Machine-learning estimates, not calculations

- β-SiC, nearest-neighbour configuration of one K atom in an interstitial position and Mg at a site normally held by C: ML-HSE06 pair binding energy (Mg_C(-2) + K_i(+1) → Mg_C–K_i(-1)) 1.52 eV
- m-HfO2, nearest-neighbour pair of the F-on-O substitution and substitutional Nb on the Hf site: ML-predicted HSE06 fixed-charge binding energy (q = +2) -0.31 eV
- α-quartz SiO2, 1NN complex of the As-on-O substitution with the Hf_Si substitutional defect: ML-HSE06 binding energy (positive if they attract) (As_O(+2) + Hf_Si(0) → As_O–Hf_Si(+2)) 1.68 eV
- monoclinic ZrO2, nearest-neighbour pair of an interstitial Zr atom and Ge at a site normally held by Zr: ML-predicted HSE06 fixed-charge binding energy for Ge_Zr(-2) + Zr_i(+2) → Ge_Zr–Zr_i(0) 2.27 eV
- diamond cubic Si, substitutional C on the Si site paired with a single Sr atom replacing Si at nearest-neighbour distance: estimated HSE06 binding energy (positive if they attract) (C_Si(0) + Sr_Si(-1) → C_Si–Sr_Si(-1)) 1.38 eV
- wurtzite GaN [P63mc], Ge on Ga's site next to Mn on Ga's site: ML-estimated HSE06 binding energy evaluated at the valence band's top -0.79 eV
- rutile GeO2 [P42/mnm], F_O-K_Ge pair: ML-predicted HSE06 binding energy associated with F_O(+1) + K_Ge(-3) → F_O–K_Ge(-2) 2.1 eV
- theta-Al2O3 [C2/m], substitutional S on the O site next to a single Fe atom replacing Al: ML-HSE06 binding energy of the pair in charge state -1 0.55 eV